Machine-learning estimates, not calculations

| formula | method | remark | work of separation [J/m²] |
|---|---|---|---|
| ZrTe5(010) [Cmcm]/YSF(0001) [P6_3/mmc] interface | ML-estimated r2SCAN+rVV10 | this method failed a lab check: work of separation | 0.26 |
| NiS(10-11) [R3m]/BaNb7O9(001) [P4/mmm] interface | ML-estimated r2SCAN+rVV10 | - | 1.19 |
| R-3c LaCuO3(01-12) on I4/mcm W2B(001) | ML-estimated r2SCAN+rVV10 | - | 6.47 |
| ZrS(001) [P4/nmm]/InGaN2(100) [Pmc2_1] [wurtzite (11-20)] interface | ML-estimated r2SCAN+rVV10 | this method failed a lab check: work of separation | 0.81 |